ML estimates for possibly hypothetical materials (not simulated directly):

[ML-r²SCAN+rVV10 with HSE06 band edges] cubic BaO(100)/rhombohedral RbHoSe2(10-14) heterostructure (remark: 4f levels left out): barrier height for electrons going from the substrate to the film = -0.5 eV
[ML-r²SCAN+rVV10 with HSE06 band edges] orthorhombic Ba2ZnSb2(010)/cubic Ge(110) heterostructure, coincidence cell 3: barrier height for electrons going from the substrate to the film = -0.5 eV
[ML-r²SCAN+rVV10 with HSE06 band edges] tetragonal AlInP2(100) [zincblende (110)]/hexagonal CdS(10-10) heterostructure: barrier height for electrons going from the substrate to the film = 0.8 eV
[ML-r²SCAN+rVV10 with HSE06 band edges] R-3m Sb2Te3(0001) on Pnma Ca2Si(011): barrier height for electrons going from the substrate to the film = -0.8 eV
[ML-r²SCAN+rVV10 with HSE06 band edges] body-centered cubic Ag3PO4(110)/cubic Cu3NbSe4(110) heterostructure: barrier height for electrons going from the substrate to the film = -0.9 eV
[ML-r²SCAN+rVV10 with HSE06 band edges] orthorhombic Ag2BaSnSe4(010)/tetragonal MnO2(110) heterostructure: barrier height for electrons going from the substrate to the film = 0.8 eV
[ML-r²SCAN+rVV10 with HSE06 band edges] high-temperature hexagonal BaAl2O4(0001)/orthorhombic PtO2(100) heterostructure: barrier height for electrons going from the substrate to the film = 2.8 eV
[ML-r²SCAN+rVV10 with HSE06 band edges] hexagonal ZnO(11-20)/YTaTe4(001) (P2/c) heterostructure: barrier height for electrons going from the substrate to the film = 0.2 eV
[ML-r²SCAN+rVV10 with HSE06 band edges] tetragonal NbO2(100)/tetragonal Li2CN2(101) heterostructure: barrier height for electrons going from the substrate to the film = -2.2 eV
[ML-r²SCAN+rVV10 with HSE06 band edges] t-ZrO2(001)/orthorhombic Sc2Se3(001) heterostructure: barrier height for electrons going from the substrate to the film = 1.0 eV
[ML-r²SCAN+rVV10 with HSE06 band edges] ferroelectric orthorhombic HfO2(100)/rhombohedral RbHoS2(10-11) heterostructure (remark: 4f levels left out): barrier height for electrons going from the substrate to the film = 0.7 eV
[ML-r²SCAN+rVV10 with HSE06 band edges] trigonal La2O3(01-11)/orthorhombic BaSiN2(010) heterostructure: barrier height for electrons going from the substrate to the film = -1.6 eV